This document contains no calculations or measurements, only machine-learned estimates of what each named method would give. Some random noise has been added.

Surrogate HSE06 puts the binding energy (neutral pair from neutral constituents, positive means attraction) for a Ba substitutional on Sn next to a C substitutional on Sn (Ba_Sn–C_Sn) in rutile SnO₂ at about 2.3 eV.
The entry for the Cd(0001)/V-ended VB2(0001) interface after the addition of zirconium at 0.43 monolayer coverage (remark: not checked against measurements) records the surrogate r2SCAN relaxed work of separation (cost per unit area of detaching the film, with the impurity on the more favourable face) as 2.3 J m⁻².
At the surrogate HSE06 level, the binding energy (positive if they attract) (between neutral defects) for Ru on Ti's site next to Te on O's site in rutile TiO2 (P42/mnm) is 2.59 eV.
The surrogate HSE06 binding energy (neutral defects, > 0 is attractive) for a complex of an aluminum substitutional on yttrium and a tellurium substitutional on oxygen in cubic yttrium oxide (Ia-3, cubic) is 1.72 eV.
